Estimated by a model fitted to DFT

ML-predicted r2SCAN+rVV10 gives indium phosphide (111)A (F4̄3m) grown on zinc selenide (111)B (F4̄3m) a W_sep of 1.8 J/m².

ML-predicted r2SCAN+rVV10 predicts that holmium monosulfide (100) (Fm3̄m) grown on LuRh₂(111) (Fd3̄m) has a W_sep of 2.3 J/m².

ML-predicted r2SCAN+rVV10 predicts that iron(110) (Im3̄m) grown on TbHg(111) (Pm3̄m) has a W_sep of 3 J/m².

ML-predicted r2SCAN+rVV10 gives P6/mmm ThIr5(10-10) on Pm-3n Nb3Pt(110) a W_sep of 5.4 J/m².

ML-predicted r2SCAN+rVV10 predicts that Co₂MnGa(100) (Fm3̄m) grown on AlGaAs₂(001) (P4̄m2) [zincblende (100)] (remark: this method failed a lab check: work of separation) has a W_sep of 2.4 J/m².

ML-predicted r2SCAN+rVV10 predicts that iron diselenide (010) (Pnnm) grown on magnesium silicon nitride (010) (Pna2₁) has a W_sep of 0.6 J/m².

ML-predicted r2SCAN+rVV10 gives LiTl(110) (Pm3̄m) grown on Hf₅Ge₃(101̄0) (P6₃/mcm) a W_sep of 2.2 J/m².

ML-predicted r2SCAN+rVV10 predicts that R-3m PdCoO2(01-12) on P63/mmc NiSb(10-11) has a W_sep of 1.8 J/m².